Surrogate-model predictions

Crystal  Functional  Remark  Result
Ni2B (110)/ZrB2 (0001)  ML-estimated r2SCAN+rVV10  -  interface separation energy 5.27 J/m²
Ir4Si5 (10-1)/AuSn (10-11)  ML-estimated r2SCAN+rVV10  -  interface separation energy 2.03 J/m²
P63/mmc Ta2AlC(0001) on Pnnm InS(101)  ML-estimated r2SCAN+rVV10  this method failed a lab check: work of separation  interface separation energy 3.04 J/m²
Fm-3m Pt(100) on R-3m NaLuS2(0001)  ML-estimated r2SCAN+rVV10  this method failed a lab check: work of separation  interface separation energy 0.66 J/m²
YGa2 (10-11)/V2GaC (0001)  ML-estimated r2SCAN+rVV10  -  interface separation energy 3.45 J/m²
CaH2 (001)/SnO2 (101)  ML-estimated r2SCAN+rVV10  -  interface separation energy 1.51 J/m²
FeAl6 (100)/TiSi2 (010) (Cmcm)  ML-estimated r2SCAN+rVV10  -  interface separation energy 2.86 J/m²
Ti3Al (10-10)/Ag2ZnSiO4 (010)  ML-estimated r2SCAN+rVV10  this method failed a lab check: work of separation  interface separation energy 3.26 J/m²
Pm-3m LaSn3(100) on Fm-3m Ni(111)  ML-estimated r2SCAN+rVV10  -  interface separation energy 2.92 J/m²
AlF3 (01−12) with a Sc (0001) overlayer  ML-estimated r2SCAN+rVV10  this method failed a lab check: a work of adhesion's change between two substrates  work of interfacial separation per unit area 1.39 J/m²
cubic ZnS (111)B/YCuS2 (001)  ML-estimated r2SCAN+rVV10  -  interface separation energy 0.58 J/m²
Pm-3m Ti3AlC(110) on P6222 NbSi2(10-10)  ML-estimated r2SCAN+rVV10  -  interface separation energy 4.44 J/m²
P63/mmc Mg(10-10) on P4/mbm RbAlF4(100)  ML-estimated r2SCAN+rVV10  this method failed a lab check: work of separation  interface separation energy 0.5 J/m²
MnGa (001)/TbMg (100)  ML-estimated r2SCAN+rVV10  -  interface separation energy 3.02 J/m²
RuTe2 (100)/AgI (100)  ML-estimated r2SCAN+rVV10  -  interface separation energy 0.8 J/m²
Ti3Al (10-10)/Er (0001)  ML-estimated r2SCAN+rVV10  -  interface separation energy 3.04 J/m²
P63/mmc Tb(10-11) on R-3m RbLuO2(10-14)  ML-estimated r2SCAN+rVV10  this method failed a lab check: work of separation  interface separation energy 1.04 J/m²
P3121 IrGe4(0001) on Pm-3m ZrRh3(111)  ML-estimated r2SCAN+rVV10  -  interface separation energy 3.57 J/m²
Fm-3m CaF2(111) on Pnma GeSe(100)  ML-estimated r2SCAN+rVV10  -  interface separation energy 0.29 J/m²
PtIn2 (111)/LaH2 (111)  ML-estimated r2SCAN+rVV10  -  interface separation energy 1.4 J/m²
Bi2GeO5 (110)/LaSeF (10-12)  ML-estimated r2SCAN+rVV10  -  interface separation energy 1.53 J/m²
SrMg2N2 (0001)/BaCO3 (001)  ML-estimated r2SCAN+rVV10  -  interface separation energy 0.71 J/m²
C-terminated WC (0001) with an Ir (111) overlayer  ML-estimated r2SCAN+rVV10  this method has passed no lab check, and failed one on pairs that react  work of interfacial separation per unit area 5.6 J/m²
Ba2PCl (0001)/KNdTe2 (0001)  ML-estimated r2SCAN+rVV10  -  interface separation energy 0.3 J/m²